Approximate values from a learned model for real and hypothetical materials (not simulated directly).

We ran ML-r2SCAN+rVV10 on LuLaTe3 in Pmna and found that its mean lattice thermal conductivity with one isotope of each element at 300 K by the Boltzmann equation in r2SCAN is 1.34 W/(m K). We ran ML-r2SCAN+rVV10 on Fe2HfSe4 in C2/m, #12 (at 300 K) and found that its isotopically pure lattice thermal conductivity is 1.78 W/(m K). When NaTaO2(SeO4)·H2O in P21/c is calculated with ML-DFT (r2SCAN), the mean lattice thermal conductivity with one isotope of each element at 300 K by the Boltzmann equation in r2SCAN is 1.40 W/(m K). When SrY2Se4 in Pnma, #62 (at 300 K) is calculated with ML-r2SCAN+rVV10, the isotopically pure lattice thermal conductivity is 2.04 W/(m K). We ran ML-r2SCAN+rVV10 on KPbBiBr6 in P-31c (at 300 K) and found that its isotopically pure lattice thermal conductivity is 0.44 W/(m K). When Mg2Al2GeSe6 in Cccm, #66 (at 300 K) is calculated with ML-DFT (r2SCAN), the isotopically pure lattice thermal conductivity is 1.40 W/(m K). We ran ML-DFT (r2SCAN) on ordered Sr3.5Ca0.5IrO6 in R32, #155 (at 300 K) and found that its isotopically pure lattice thermal conductivity is 3.5 W/(m K). We ran ML-r2SCAN+U on Pb2Sc4HfO12 in P-1, #2 (at 300 K) and found that its isotopically pure lattice thermal conductivity is 4.9 W/(m K).